# Learned estimates of DFT results for real and hypothetical materials

ML-r2SCAN+rVV10 with HSE06 band edges run on orthorhombic BaZnOS(010) covered by hexagonal WSe2(0001) finished: valence band step from BaZnOS to WSe2 = 1.16 eV